Neural-network predictions for known or invented materials (not calculations)

compound & functional & remark & result \\
\hline
In$_{0.3125}$Ga$_{0.6875}$As$_{0.9375}$P$_{0.0625}$/AlP$_{0.6875}$As$_{0.3125}$, pseudomorphic on InP(001) & ML-HSE06 with spin–orbit coupling & this method failed a lab check & valence band offset E$_{v}$(In$_{0.3125}$Ga$_{0.6875}$As$_{0.9375}$P$_{0.0625}$) − E$_{v}$(AlAs$_{0.3125}$P$_{0.6875}$) 0.6 eV \\
Ge$_{0.84375}$Si$_{0.15625}$/Ge$_{0.625}$Si$_{0.375}$, pseudomorphic on Si$_{0.625}$Ge$_{0.375}$(001) & ML-HSE06 with spin–orbit coupling & this method failed a lab check & valence band offset E$_{v}$(Si$_{0.15625}$Ge$_{0.84375}$) − E$_{v}$(Si$_{0.375}$Ge$_{0.625}$) 0.2 eV \\
GaSb$_{0.375}$As$_{0.625}$/ZnSe, pseudomorphic on In$_{0.5}$Ga$_{0.5}$As(001) & ML-HSE06 with spin–orbit coupling & this method failed a lab check & valence band offset E$_{v}$(GaAs$_{0.625}$Sb$_{0.375}$) − E$_{v}$(ZnSe) 1.1 eV \\
In$_{0.1875}$Ga$_{0.8125}$As$_{0.0625}$Sb$_{0.9375}$/Ge, pseudomorphic on InP(001) & ML-HSE06 with spin–orbit coupling & this method failed a lab check & valence band offset E$_{v}$(In$_{0.1875}$Ga$_{0.8125}$As$_{0.0625}$Sb$_{0.9375}$) − E$_{v}$(Ge) 0.2 eV \\
Si0.25Ge0.75/Al0.4375Ga0.5625As on Si0.5Ge0.5(110) & ML-HSE06 with spin–orbit coupling & this method failed a lab check & valence band offset E$_{v}$(Si$_{0.25}$Ge$_{0.75}$) − E$_{v}$(Al$_{0.4375}$Ga$_{0.5625}$As) 0.6 eV \\
In0.5625Ga0.4375P/ZnSe on GaAs0.8125Sb0.1875(001) & ML-HSE06 with spin–orbit coupling & this method failed a lab check & valence band offset E$_{v}$(In$_{0.5625}$Ga$_{0.4375}$P) − E$_{v}$(ZnSe) 0.4 eV \\
In0.6875Ga0.3125As/Ge on In0.5Al0.5As(001) & ML-HSE06 with spin–orbit coupling & this method failed a lab check & valence band offset E$_{v}$(In$_{0.6875}$Ga$_{0.3125}$As) − E$_{v}$(Ge) -0.5 eV \\
AlAs$_{0.1875}$P$_{0.1875}$Sb$_{0.625}$/Al$_{0.1875}$Ga$_{0.8125}$As$_{0.9375}$Sb$_{0.0625}$, pseudomorphic on GaAs(110) & ML-HSE06 with spin–orbit coupling & this method failed a lab check & valence band offset E$_{v}$(AlAs$_{0.1875}$P$_{0.1875}$Sb$_{0.625}$) − E$_{v}$(Al$_{0.1875}$Ga$_{0.8125}$As$_{0.9375}$Sb$_{0.0625}$) 0.3 eV \\
Ge$_{0.875}$Si$_{0.125}$/Ge$_{0.5}$Si$_{0.5}$, pseudomorphic on Si$_{0.25}$Ge$_{0.75}$(001) & ML-HSE06 with spin–orbit coupling & this method failed a lab check & valence band offset E$_{v}$(Si$_{0.125}$Ge$_{0.875}$) − E$_{v}$(Si$_{0.5}$Ge$_{0.5}$) 0.3 eV \\
Ga$_{0.4375}$Al$_{0.5625}$P/AlP, pseudomorphic on Al$_{0.8125}$Ga$_{0.1875}$P(110) & ML-HSE06 with spin–orbit coupling & this method failed a lab check & valence band offset E$_{v}$(Al$_{0.5625}$Ga$_{0.4375}$P) − E$_{v}$(AlP) 0.3 eV \\
Ga$_{0.25}$Al$_{0.75}$As/Ga$_{0.6875}$Al$_{0.3125}$As, pseudomorphic on In$_{0.875}$Al$_{0.125}$P(001) & ML-HSE06 with spin–orbit coupling & this method failed a lab check & valence band offset E$_{v}$(Al$_{0.75}$Ga$_{0.25}$As) − E$_{v}$(Al$_{0.3125}$Ga$_{0.6875}$As) -0.3 eV \\
Ga$_{0.75}$Al$_{0.25}$As/Ga$_{0.8125}$In$_{0.1875}$As, pseudomorphic on GaSb(001) & ML-HSE06 with spin–orbit coupling & this method failed a lab check & valence band offset E$_{v}$(Al$_{0.25}$Ga$_{0.75}$As) − E$_{v}$(In$_{0.1875}$Ga$_{0.8125}$As) -0.1 eV \\